Machine-learning estimates for real and hypothetical materials.

Calculations on a magnesium-for-lanthanum substitution in orthorhombic lanthanum lithium telluride LaLiTe₂ (No. 19) with ML-HSE (remark: further charges may be stable) yield an acceptor ionization energy (0/-) of 0.16 eV.

With ML-r²SCAN, we obtain for the (100) tetragonal Yb₂Be₂SiO₇ surface (No. 113) an ionisation energy of 5.99 eV.